Estimated by a model fitted to DFT

Q: What does estimated HSE06 give for N in place of one C atom next to a Cr atom at an interstitial site in C (Fd-3m) (remark: shallow levels aren't counted)?
A: The 0/-1 ionization level above the VBM is 4.7 eV.

Q: What does estimated HSE06 give for substitutional K on the Ga site next to Lu substituting for In in InGaZnO4 (P2/m) (an ordered alloy) (remark: shallow levels aren't counted)?
A: The transition level for +2/+1 relative to the VBM is 0.21 eV.

Task: estimate the estimated HSE06 result for a complex of Ba substituting for Hf and the V_Hf defect at nearest-neighbour separation in monoclinic HfO2 (P21/c) (remark: shallow levels aren't counted).
Answer: thermodynamic charge transition level (0/-2) from the valence band 1.79 eV

Q: What does ML-estimated HSE06 give for a nearest-neighbor pair of In in place of one Hf atom and an Al_Zr substitution in HfZrO4 (Pc) (an ordered alloy) (remark: shallow levels aren't counted)?
A: The transition level above valence band (+1/0) is 0.54 eV.

Q: What does estimated HSE06 give for oxygen at a nitrogen site next to zirconium substituting for silicon in beta-Si3N4 (remark: shallow levels aren't counted)?
A: The +1/-1 level relative to the VBM is 3.73 eV.

Q: What does ML-HSE06 give for lanthanum substituting for gallium next to oxygen substituting for phosphorus in zinc-blende GaP (remark: shallow levels aren't counted)?
A: The transition level above valence band (0/-1) is 1.37 eV.

Q: What does surrogate HSE06 give for interstitial Cr as a nearest neighbour of the Na interstitial in wurtzite AlN (remark: shallow levels aren't counted)?
A: The +3/+2 level, VBM-referenced is 1.36 eV.

Q: What does surrogate HSE06 give for germanium replacing a gallium atom next to a chromium atom at an interstitial site in wurtzite GaN (P63mc) (remark: shallow levels aren't counted)?
A: The location of ε(+3/+2) above the valence band edge is 1.09 eV.

Task: estimate the surrogate HSE06 result for a vacancy of Zn next to interstitial N in wurtzite ZnO (remark: shallow levels aren't counted).
Answer: ε(0/-1) referenced to the valence band edge 1.65 eV

Q: What does ML-predicted HSE06 give for N on O's site next to Y on Sr's site in antiferrodistortive SrTiO3 (remark: shallow levels aren't counted)?
A: The +6/+5 level, VBM-referenced is 1.1 eV.

Q: What does estimated HSE06 give for Na on Al's site next to interstitial Be in rhombohedral LaAlO3 (remark: shallow levels aren't counted)?
A: The transition level above valence band (+3/+2) is 0.04 eV.

Task: estimate the ML-HSE06 result for the Ti-on-Zr substitution with an extra Li atom between lattice sites as its nearest neighbour in monoclinic ZrO2 (remark: shallow levels aren't counted).
Answer: E(+1/0) − E_VBM 3.38 eV